Machine-learning estimates, not calculations

{"compound": "monoclinic HfO2", "space_group": "P21/c", "system": "Na on Hf's site next to Si on Hf's site", "method": "ML-predicted HSE06", "Fermi-level-dependent binding energy at mid-gap [eV]": 1.05}
{"compound": "Hf0.5Zr0.5O2 in hafnia's polar orthorhombic form, with Hf and Zr in alternate (001) planes", "system": "nearest-neighbour pair of substitutional In on the Zr site and a single H interstitial", "method": "ML-HSE06", "binding energy of the 0 complex [eV]": 0.37}
{"compound": "alpha-GaN", "system": "complex of titanium at a gallium site and an extra, interstitial hydrogen atom", "method": "ML-HSE06", "binding energy with the Fermi level at the conduction band's bottom [eV]": 0.96}
{"compound": "alpha-Al2O3", "space_group": "R-3c", "system": "Be on Al's site next to Ta on Al's site", "method": "ML-estimated HSE06", "defect-pair binding energy for Be_Al(-1) + Ta_Al(+1) → Be_Al–Ta_Al(0) [eV]": 0.8}